In place of calculations or measurements, all entries below give a machine-learned model's estimate of what the named method would yield. Some random noise has been added.

Turning to a single arsenic atom replacing Si where Pd meets SiGe(110) (remark: an idealized interface), the ML-estimated DFT-r2SCAN segregation energy per atom (most stable interface position minus a position inside the semiconductor) amounts to -0.9 eV.
For a pair made of Nb in an interstitial position and vanadium at the Ge position in α-quartz germanium dioxide, ML-estimated DFT-HSE06 gives the pair binding energy for neutral defects (> 0 is attractive) as 1.9 eV.
For Cl in an interstitial position complexed with a Bi dopant on an O site in bixbyite indium(III) oxide (Ia-3, cubic), the binding energy (neutral pair from neutral constituents, energy released on pairing) at the ML-estimated DFT-HSE06 level of theory is 2.77 eV.
The ML-estimated DFT-r2SCAN functional places the segregation energy (negative when the best interface site is more stable than a site inside the semiconductor) for the TiIr3/Si(001) interface with the selenium-on-Si substitution (remark: an idealized interface) at -1.1 eV.
Note that the ML-estimated DFT-r2SCAN solute segregation energy (energy with the dopant at its preferred interface site less that with it in the semiconductor) for Lu (hcp) on Si(110) with the P_Si substitutional defect at the interface (remark: an idealized interface) is -1.3 eV.
The value we adopt for the ML-estimated DFT-r2SCAN interfacial work of separation of a layer of Ni(001) on a substrate of corundum-structured Al2O3(11-20) with oxygen at an areal density of 9.8 nm^-2 sandwiched between them (remark: not checked against measurements) is 1.4 J/m².
Based on ML-estimated DFT-r2SCAN, the segregation energy (energy change on moving the dopant from inside the semiconductor to its most stable interface site) for an interface between CuGa2 and Si(111) containing a substitutional indium atom (remark: an idealized interface) is estimated at -0.44 eV.
For the segregation energy (best interface site versus semiconductor bulk, negative values favour pile-up) for boron at a site normally held by Si at the interface that Si(001) forms with WSi2 (remark: an idealized interface), the ML-estimated DFT-r2SCAN value is 0.2 eV.
With ML-estimated DFT-HSE06, the binding energy (positive if they attract) (between neutral defects) for the Liᵢ–Wᵢ pair in C-type Y₂O₃ is about 0.6 eV.
For reference, the ML-estimated DFT-HSE06 association energy (energy released on pairing, with all species neutral) for the nearest-neighbour configuration of tellurium on the S sublattice and the zinc adatom in 1L WS2 is 0.61 eV.
